Machine-learning estimates, not calculations

With ML-estimated r²SCAN+rVV10, we obtain for the HfTe5(010)/LaZn5(10-10) interface a work of separation of 1.29 J m⁻².
With ML-estimated r²SCAN+rVV10, we obtain for P63/mmc NiAs(10-10) on P42/mnm Bi2MgO6(101) (remark: this method failed a lab check: work of separation) a work of separation of 2.6 J m⁻².
Calculations on the CeO2(110)/TiNb3O6(10-11) interface with ML-estimated r²SCAN+rVV10 yield a work of separation of 2.16 J m⁻².
Calculations on the CoSi(110)/Hf3Te2(001) interface with ML-estimated r²SCAN+rVV10 yield a work of separation of 0.5 J m⁻².